Compound; Symmetry; System; Method; Remark; (+1/0) charge transition level above the VBM [eV]
Ag2ScInO4; P-3m1; F on O's site; ML-r²SCAN with HSE06 band edges; further charges may be stable; 2.11
Sm₃Au₃Bi₄ intermetallic; I4̄3d, No. 220; rhodium atom occupying a samarium lattice site (Rh_Sm); ML-HSE06; "further charges may be stable; 4f levels left out"; 0.01
magnesium zinc telluride (MgZnTe₂); R3m, No. 160; aluminum atom occupying a magnesium lattice site (Al_Mg); ML-DD-RSH-CAM; further charges may be stable; 2.84
Ag2CdGeSe4; I-42m; Er on Cd's site; ML-HSE06; "further charges may be stable; 4f levels left out"; 0.83
SrO; Fm-3m; Pr on Sr's site; ML-r²SCAN with HSE06 band edges; "further charges may be stable; 4f levels left out"; 4.74
Y2(CN2)3 (yttrium carbodiimide); #167; substitutional Mn impurity at the Y site; ML-r²SCAN with HSE06 band edges; further charges may be stable; 1.33
lutetium tin oxide (Lu₂SnO₄); C2/c, No. 15; antimony atom occupying a tin lattice site (Sb_Sn); ML-r²SCAN with HSE06 band edges; further charges may be stable; 1.99
silicon dioxide; C222₁, No. 20; carbon atom occupying an oxygen lattice site (C_O); ML-HSE06; further charges may be stable; 1.95
Ga₁₀H₁₄Cu₂I₂N₄Co₂; P2₁/c, No. 14; vacancy on the iodine sublattice (V_I); ML-r²SCAN+rVV10 with HSE06 band edges; further charges may be stable; 1.42
Zn3Se2S; Cc; Ti on Zn's site; ML-HSE06; further charges may be stable; 1.69
lithium calcium silicide (Li₂CaSi); P4̄3m, No. 215; vacancy on the silicon sublattice (V_Si); ML-r²SCAN with HSE06 band edges; further charges may be stable; 0.54
C₁₂H₁₀O₁₆Tb₂; P1̄, No. 2; nitrogen atom occupying an oxygen lattice site (N_O); ML-r²SCAN with HSE06 band edges; "further charges may be stable; 4f levels left out"; 2.13
Ge(SeO₃)₂; Pa3̄, No. 205; nitrogen atom occupying an oxygen lattice site (N_O); ML-r²SCAN with HSE06 band edges; further charges may be stable; 1.43
praseodymium oxyiodide; P4/nmm, No. 129; vacancy on the iodine sublattice (V_I); ML-r²SCAN+rVV10 with HSE06 band edges; "further charges may be stable; 4f levels left out"; 3.56
Co5FeS8; F-43m; F on Fe's site; ML-HSE06; further charges may be stable; 0.40
Ge₃Si₁₃; P1, No. 1; cobalt atom occupying a germanium lattice site (Co_Ge); ML-r²SCAN with HSE06 band edges; further charges may be stable; 0.19
Mg₃Te₂Se; Cc, No. 9; bromine atom occupying a selenium lattice site (Br_Se); ML-r²SCAN+rVV10 with HSE06 band edges; further charges may be stable; 3.09
Al2O3; R-3c; Co on Al's site; ML-r2SCAN; further charges may be stable; 1.53
potassium gold phosphide (K₂AuP); Cmcm, No. 63; barium atom occupying a gold lattice site (Ba_Au); ML-r²SCAN+rVV10 with HSE06 band edges; further charges may be stable; 1.39
lithium thioantimonate; Pmn2₁, No. 31; antimony self-interstitial (Sbᵢ); ML-r²SCAN with HSE06 band edges; further charges may be stable; 2.03
zinc diphosphide; P4₃2₁2, No. 96; tellurium atom occupying a phosphorus lattice site (Te_P); ML-HSE06; further charges may be stable; 1.70
AuAlSe2; Ibam; Se on Al's site; ML-r²SCAN+rVV10 with HSE06 band edges; further charges may be stable; 0.38
MgAs₂O₄; P2₁/c, No. 14; arsenic-on-magnesium antisite (As_Mg); ML-DD-RSH-CAM; further charges may be stable; 3.99
PtP2S6; R3; interstitial Pt; ML-HSE06; further charges may be stable; 1.10
C7H3BaNO4; C2/c; interstitial O; ML-HSE06; further charges may be stable; 0.84
Sr₂MgGe₂O₇ melilite; -; antimony atom occupying a germanium lattice site (Sb_Ge); ML-HSE06; further charges may be stable; 3.52
PtP₂O₆; Pmna, No. 53; ruthenium atom occupying an oxygen lattice site (Ru_O); ML-DD-RSH-CAM; further charges may be stable; 2.07
barium cerium cadmium arsenide (Ba₂CeCd₂As₄); R3̄m, No. 166; vacancy on the arsenic sublattice (V_As); ML-HSE06; further charges may be stable; 0.75
indium yttrium arsenide (InYAs₂); I4̄2d, No. 122; yttrium self-interstitial (Yᵢ); ML-HSE06; further charges may be stable; 1.39
indium aluminum phosphide (In₃AlP₄); P4̄3m, No. 215; silicon atom occupying an aluminum lattice site (Si_Al); ML-r²SCAN with HSE06 band edges; further charges may be stable; 2.00
Cu₂CdSiTe₂S₂; Fmm2, No. 42; aluminum atom occupying a silicon lattice site (Al_Si); ML-r²SCAN with HSE06 band edges; further charges may be stable; 0.01
neodymium hydroxychloride; P2₁/m, No. 11; neodymium self-interstitial (Ndᵢ); ML-HSE06; "further charges may be stable; 4f levels left out"; 5.11